Machine-learning estimates for possibly hypothetical materials (not calculations)

Task: estimate the ML-r2SCAN+U result for Mg4Mn8Mo4S3O21 (#2).
Answer: largest spin moment within a sphere 4.2 μB

Task: estimate the ML-r2SCAN+rVV10 result for Cs2MnF8 (Pnma).
Answer: largest spin moment within a sphere 1.8 μB

Task: estimate the ML-r2SCAN+rVV10 result for CsLuMnSe3 (Cmcm).
Answer: largest spin moment within a sphere 4.1 μB

Task: estimate the ML-r2SCAN result for UPtGe3 (#107).
Answer: largest spin moment within a sphere 2.6 μB

Task: estimate the ML-r2SCAN+U result for CuMgNiF6 (P42nm).
Answer: largest spin moment within a sphere 1.7 μB

Task: estimate the ML-r2SCAN result for ScFe6Zn6 (#71).
Answer: largest spin moment within a sphere 2.7 μB

Task: estimate the ML-r2SCAN result for NiZn2RhO6 (C2/c).
Answer: largest spin moment within a sphere 1.2 μB

Task: estimate the ML-r2SCAN+U result for NiCr3O6 (#146).
Answer: largest spin moment within a sphere 2.4 μB